Estimates for ideal, clean interfaces

Au(001)/MoO2(−101) was studied in surrogate r2SCAN+rVV10 (remark: this method has passed no lab check, and failed one on pairs that react), where its work of separation equals 0.6 J/m^2.
PrCd(111) on a SrF2(111) substrate was studied in surrogate r2SCAN+rVV10 (remark: this method failed a lab check: work of separation), where its work of separation equals 0.5 J/m^2.